Approximate values from a learned model for possibly hypothetical materials.

Task: estimate the ML-DFT (r2SCAN) result for a-SiO2/(Nd,Zr)Ox/a-HfO2 (Nd:Zr = 50:50 in the interlayer) (remark: a learned potential made the glass; this method failed a lab check; the HfO2 is largely crystalline).
Answer: gate threshold voltage shift -0.350 V

Task: estimate the ML-DFT (r2SCAN) result for a-SiO2/(Ga,Ti)Ox/a-HfO2 (Ga:Ti = 50:50 in the interlayer) (remark: a learned potential made the glass; this method failed a lab check; the HfO2 is largely crystalline).
Answer: gate threshold voltage shift 0.046 V

Task: estimate the ML-DFT (r2SCAN) result for a-SiO2/(Ho,Sc)Ox/a-HfO2 (Ho:Sc = 50:50 in the interlayer) (remark: a learned potential made the glass; this method failed a lab check; the HfO2 is largely crystalline).
Answer: gate threshold voltage shift -0.247 V

Task: estimate the ML-DFT (r2SCAN) result for amorphous SiO2/HfO2 with an oxide layer of 75% In and 25% Dy (remark: a learned potential made the glass; this method failed a lab check; the HfO2 is largely crystalline).
Answer: gate threshold voltage shift -0.197 V

Task: estimate the ML-DFT (r2SCAN) result for amorphous SiO2/HfO2 with an oxide layer of 75% Ra and 25% Mg (remark: a learned potential made the glass; this method failed a lab check; the HfO2 is largely crystalline).
Answer: gate threshold voltage shift -0.997 V

Q: What does ML-DFT (r2SCAN) give for a-SiO2/(Li,Th)Ox/a-HfO2 (Li:Th = 75:25 in the interlayer) (remark: a learned potential made the glass; this method failed a lab check; the HfO2 is largely crystalline)?
A: The gate threshold voltage shift is -0.838 V.

Task: estimate the ML-DFT (r2SCAN) result for a-SiO2/(Pm,Zr)Ox/a-HfO2 (Pm:Zr = 75:25 in the interlayer) (remark: a learned potential made the glass; this method failed a lab check; the HfO2 is largely crystalline).
Answer: gate threshold voltage shift -0.441 V

Q: What does ML-DFT (r2SCAN) give for amorphous SiO2/HfO2 with an oxide layer of 75% Nb and 25% Y (remark: a learned potential made the glass; this method failed a lab check; the HfO2 is largely crystalline)?
A: The gate threshold voltage shift is -0.183 V.

Q: What does ML-DFT (r2SCAN) give for amorphous SiO2/HfO2 with an oxide layer of 50% Gd and 50% Nb (remark: a learned potential made the glass; this method failed a lab check; the HfO2 is largely crystalline)?
A: The gate threshold voltage shift is -0.208 V.

Q: What does ML-DFT (r2SCAN) give for a-SiO2/(Ta,Sm)Ox/a-HfO2 (Ta:Sm = 75:25 in the interlayer) (remark: a learned potential made the glass; this method failed a lab check; the HfO2 is largely crystalline)?
A: The gate threshold voltage shift is -0.194 V.

Q: What does ML-DFT (r2SCAN) give for a stack with a mixed oxide of lutetium (50%) and scandium (50%) between amorphous SiO2 and amorphous HfO2 at a coverage of 3.6×10¹⁴ cations/cm² (remark: a learned potential made the glass; this method failed a lab check; the HfO2 is largely crystalline)?
A: The gate threshold voltage shift is -0.188 V.

Task: estimate the ML-DFT (r2SCAN) result for amorphous SiO2/HfO2 with an oxide layer of Ta (remark: a learned potential made the glass; this method failed a lab check; the HfO2 is largely crystalline).
Answer: gate threshold voltage shift -0.220 V

Q: What does ML-DFT (r2SCAN) give for a-SiO2/(Ag,Pb)Ox/a-HfO2 (Ag:Pb = 75:25 in the interlayer) (remark: a learned potential made the glass; this method failed a lab check; the HfO2 is largely crystalline)?
A: The gate threshold voltage shift is -0.928 V.

Q: What does ML-DFT (r2SCAN) give for a-SiO2/(Eu,Rb)Ox/a-HfO2 (Eu:Rb = 75:25 in the interlayer) (remark: a learned potential made the glass; this method failed a lab check; the HfO2 is largely crystalline)?
A: The gate threshold voltage shift is -0.847 V.

Task: estimate the ML-DFT (r2SCAN) result for a-SiO2/(Sc,Ti)Ox/a-HfO2 (Sc:Ti = 75:25 in the interlayer) (remark: a learned potential made the glass; this method failed a lab check; the HfO2 is largely crystalline).
Answer: gate threshold voltage shift -0.080 V

Q: What does ML-DFT (r2SCAN) give for amorphous SiO2/HfO2 with an oxide layer of N, at 3.6×10¹⁴ cations/cm² (remark: a learned potential made the glass; this method failed a lab check; the HfO2 is largely crystalline)?
A: The gate threshold voltage shift is -0.929 V.

Q: What does ML-DFT (r2SCAN) give for a-SiO2/(Ga,Ce)Ox/a-HfO2 (Ga:Ce = 75:25 in the interlayer) (remark: a learned potential made the glass; this method failed a lab check; the HfO2 is largely crystalline)?
A: The gate threshold voltage shift is -0.109 V.

Task: estimate the ML-DFT (r2SCAN) result for a-SiO2/(Sm,Nd)Ox/a-HfO2 (Sm:Nd = 50:50 in the interlayer) (remark: a learned potential made the glass; this method failed a lab check; the HfO2 is largely crystalline).
Answer: gate threshold voltage shift -0.547 V

Q: What does ML-DFT (r2SCAN) give for a-SiO2/(Y,In)Ox/a-HfO2 (Y:In = 75:25 in the interlayer) (remark: a learned potential made the glass; this method failed a lab check; the HfO2 is largely crystalline)?
A: The gate threshold voltage shift is -0.330 V.

Q: What does ML-DFT (r2SCAN) give for an amorphous SiO2/HfO2 gate stack with BiO_x dipole layer (remark: a learned potential made the glass; this method failed a lab check; the HfO2 is largely crystalline)?
A: The gate threshold voltage shift is -0.719 V.

Task: estimate the ML-DFT (r2SCAN) result for a-SiO2/(Tm,Ta)Ox/a-HfO2 (Tm:Ta = 50:50 in the interlayer) (remark: a learned potential made the glass; this method failed a lab check; the HfO2 is largely crystalline).
Answer: gate threshold voltage shift -0.085 V

Q: What does ML-DFT (r2SCAN) give for a stack with a mixed oxide of gallium (50%) and scandium (50%) between amorphous SiO2 and amorphous HfO2 at a coverage of 10.9×10¹⁴ cations/cm² (remark: a learned potential made the glass; this method failed a lab check; the HfO2 is largely crystalline)?
A: The gate threshold voltage shift is -0.034 V.

Task: estimate the ML-DFT (r2SCAN) result for a-SiO2/(Pm,Mg)Ox/a-HfO2 (Pm:Mg = 75:25 in the interlayer) (remark: a learned potential made the glass; this method failed a lab check; the HfO2 is largely crystalline).
Answer: gate threshold voltage shift -0.521 V

Task: estimate the ML-DFT (r2SCAN) result for amorphous SiO2/HfO2 with an oxide layer of 75% Lu and 25% Po (remark: a learned potential made the glass; this method failed a lab check; the HfO2 is largely crystalline).
Answer: gate threshold voltage shift -0.614 V

Task: estimate the ML-DFT (r2SCAN) result for a-SiO2/(Sr,Ho)Ox/a-HfO2 (Sr:Ho = 75:25 in the interlayer) (remark: a learned potential made the glass; this method failed a lab check; the HfO2 is largely crystalline).
Answer: gate threshold voltage shift -0.992 V

Q: What does ML-DFT (r2SCAN) give for a-SiO2/(In,Hg)Ox/a-HfO2 (In:Hg = 50:50 in the interlayer) (remark: a learned potential made the glass; this method failed a lab check; the HfO2 is largely crystalline)?
A: The gate threshold voltage shift is -0.519 V.

Task: estimate the ML-DFT (r2SCAN) result for an amorphous SiO2/HfO2 gate stack with BO_x dipole layer (remark: a learned potential made the glass; this method failed a lab check; the HfO2 is largely crystalline).
Answer: gate threshold voltage shift -0.140 V

Task: estimate the ML-DFT (r2SCAN) result for a-SiO2/(La,Ga)Ox/a-HfO2 (La:Ga = 75:25 in the interlayer) (remark: a learned potential made the glass; this method failed a lab check; the HfO2 is largely crystalline).
Answer: gate threshold voltage shift -0.517 V

Task: estimate the ML-DFT (r2SCAN) result for amorphous SiO2/HfO2 with an oxide layer of 50% B and 50% V, at 10.9×10¹⁴ cations/cm² (remark: a learned potential made the glass; this method failed a lab check; the HfO2 is largely crystalline).
Answer: gate threshold voltage shift -0.195 V

Task: estimate the ML-DFT (r2SCAN) result for a-SiO2/(Al,Mo)Ox/a-HfO2 (Al:Mo = 50:50 in the interlayer) (remark: a learned potential made the glass; this method failed a lab check; the HfO2 is largely crystalline).
Answer: gate threshold voltage shift 0.028 V

Q: What does ML-DFT (r2SCAN) give for a-SiO2/(Be,V)Ox/a-HfO2 (Be:V = 50:50 in the interlayer) (remark: a learned potential made the glass; this method failed a lab check; the HfO2 is largely crystalline)?
A: The gate threshold voltage shift is -0.007 V.

Task: estimate the ML-DFT (r2SCAN) result for amorphous SiO2/HfO2 with an oxide layer of 50% V and 50% Ti (remark: a learned potential made the glass; this method failed a lab check; the HfO2 is largely crystalline).
Answer: gate threshold voltage shift -0.207 V